# A fitted model's guesses for possibly hypothetical materials

We ran ML-r2SCAN with hybrid band edges on a film of SnSrO3 on 4H-SiC (remark: a learned potential made the glass; this method failed a lab check) and found that its barrier height for electrons going from 4H-SiC to SnSrO3 is -1.24 eV.
When the point defect N_{S} in ordered AgGaSe0.5S1.5 in C2 is calculated with ML-HSE06 hybrid DFT (remark: further charges may be stable), the (0/-) acceptor level above the valence band is 0.46 eV.
We ran ML-r2SCAN+rVV10 on NbCuRaS4 in I-4 (remark: without LO-TO splitting) and found that its ω_max(Γ) is 441 cm-1.
When CrYLaO6 in P2/c is calculated with ML-r2SCAN meta-GGA, the predicted E_gap is 1.89 eV.
When the (111) facet of Pb3CaS4 in Pm-3m (from the bulk band edges) is calculated with ML-r2SCAN+rVV10, the IP is 3.83 eV.
When C15H15FAs4O4 in P-1 is calculated with ML-r2SCAN+rVV10, the predicted E_gap is 3.30 eV.
We ran ML-HSE06 hybrid DFT on InTl3Sb2Te2Se4 in F-43m and found that its optical dielectric constant is 15.6.
We ran ML-r2SCAN meta-GGA on Cs2Te4O9 in I-42d and found that its static dielectric constant is 17.6.
When Ag5Co2Ga3Ca2 in Pmmm is calculated with ML-r2SCAN meta-GGA, the bulk modulus B is 80 GPa.
We ran ML-r2SCAN meta-GGA on LaH2 on GaN(000-1) and found that its interfacial energy γ is 0.46 J/m².
When CuBa2Ge2O7 in P-421m is calculated with ML-HSE06 hybrid DFT, the optical dielectric constant is 3.08.
We ran ML-HSE06 with spin–orbit coupling on In0.0625Ga0.9375As/In0.125Al0.875P on Zn0.875Cd0.125Se(001) (remark: this method failed a lab check) and found that its barrier height for electrons going from In0.0625Ga0.9375As to In0.125Al0.875P is -0.04 eV.
When V2AlLa2Na2O10 in I4/mmm is calculated with ML-HSE06 hybrid DFT, the predicted E_gap is 1.71 eV.
We ran ML-r2SCAN meta-GGA on Hf2ZnGe3Rh in Pca21 and found that its predicted E_gap is 0.00 eV.
We ran ML-r2SCAN+rVV10 with HSE06 band edges on P63/mmc InGaO3(11-20) on P63/mmc BaAgSb(0001) and found that its barrier height for holes going from InGaO3 to BaAgSb is -3.68 eV.
When In0.375Ga0.625N/GaN on Al0.5Ga0.5N(0001) is calculated with ML-HSE06 with spin–orbit coupling (remark: this method failed a lab check), the barrier height for electrons going from In0.375Ga0.625N to GaN is 0.99 eV.
We ran ML-r2SCAN meta-GGA on Sn3TiZr2O12 in P1 and found that its isotope-pure κph at room temperature, averaged over directions (BTE, r2SCAN) is 5.9 W m-1 K-1.
We ran ML-r2SCAN meta-GGA on Y3SbTe2 in R-3m and found that its electron-phonon resistivity at 300 K is 28.3 μΩ-cm.
We ran ML-r2SCAN+U on a learned potential's paths on vacancy-mediated O self-diffusion in W3Ta5In4K4O24 in R3m (path: the easiest) and found that its activation barrier for hopping is 1.48 eV.
We ran ML-HSE06 with spin–orbit coupling on the junction between Hg0.125Zn0.875S0.25Te0.75 and GaSb grown on GaSb(001) (remark: this method failed a lab check) and found that its barrier height for electrons going from Hg0.125Zn0.875S0.25Te0.75 to GaSb is -0.03 eV.
When monolayer PbI2 on Pd(111) is calculated with ML-r2SCAN+rVV10 with HSE06 band edges (remark: this method failed a lab check), the n-type SBH is 0.66 eV.
We ran ML-HSE06 hybrid DFT on As3PW2O14 in P2 and found that its optical dielectric constant is 3.48.
We ran ML-r2SCAN+rVV10 on a GeSe(001)/AlN(0001)B junction, fit 2 (remark: this method failed a lab check) and found that its work of separation is 1.52 J/m².
We ran ML-r2SCAN meta-GGA on BiHf3Na4Ba3F27 in Immm (calculated at 300 K) and found that its monoisotopic lattice thermal conductivity is 0.80 W m-1 K-1.
We ran ML-RPBE on the (01-12) facet of Al2Sr3 in R-3 and found that its Ead of H using RPBE is -0.58 eV.
When non-crystalline SiBiOxNy (Si:Bi = 94:6, O:N = 77:23) is calculated with ML-r2SCAN+rVV10 (remark: a learned potential made the glass), the E-modulus is 96 GPa.
We ran ML-PBEsol+U on Al2ZnO4 in Imma and found that its static dielectric constant is 10.0.
We ran ML-r2SCAN+rVV10 with HSE06 band edges on the wolframite-structured MgWO4(−111)/Pd(111) interface and found that its n-type SBH is 1.34 eV.
When Nb3Rh on AlGaN2(0001) is calculated with ML-r2SCAN with HSE06 band edges (remark: this method failed a lab check), the n-type SBH is 1.14 eV.
We ran ML-HSE06 hybrid DFT on the (301) surface of FrBa2CdP17 in C2 (from the bulk band edges) and found that its IP is 4.85 eV.
We ran ML-r2SCAN meta-GGA on the (10-10) surface of YPd3Cu2 in P6/mmm and found that its energy of sulfur adsorption with the regularized-restored SCAN (r²SCAN) functional is -2.78 eV.
We ran ML-r2SCAN meta-GGA on InZn3Ag3 in I4mm and found that its predicted E_gap is 0.00 eV.